Compound, Symmetry, Functional, Remark, Result
MgZn4In2P2N8, P-1, ML-r2SCAN+rVV10, -, shear modulus 73 GPa
glassy Sc₀.₆₃Ga₀.₁₉Hf₀.₁Si₀.₀₈O₁.₅₉, -, ML-r2SCAN+rVV10, a learned potential made the glass, Young's modulus 130 GPa